Neural-network predictions (not first-principles results)

## cubic Fe(100)/orthorhombic LaYO3(100)
ML-r²SCAN+rVV10 with HSE06 band edges results
remark: this method failed a lab check
Ec − EF at the interface: 2.25 eV

## zircon-type YVO4(110)/cubic CaO(100) junction
ML-r²SCAN+rVV10 with HSE06 band edges results
valence band offset (film relative to the substrate): -2.43 eV

## In0.5Al0.25Ga0.25P/AlP0.875As0.125 interface, (001) orientation, at the in-plane lattice constant of InP
ML-HSE06 + spin-orbit coupling results
remark: this method failed a lab check
valence band offset (first layer relative to the second layer): 0.14 eV

## Fm-3m KBr(100) on I-42d CuGaS2(101)
ML-r²SCAN+rVV10 with HSE06 band edges results
valence band offset (film relative to the substrate): -1.87 eV

## Zn5La5Si3B2 (space group #187)
ML-PBEsol results
shear modulus: 41.7 GPa

## amorphous Si63Al22Ca10Ti5 oxide
ML-r2SCAN results
remark: a learned potential made the glass
dielectric constant κ (static): 5.70

## InSbO4·H2O (space group #2)
ML-r²SCAN+U and HSE06 results
low-frequency dielectric constant: 9.0

## CsCuScF6 (cesium copper scandium fluoride) (space group #74)
ML-r2SCAN results
hole effective mass mh*: 13.6 m₀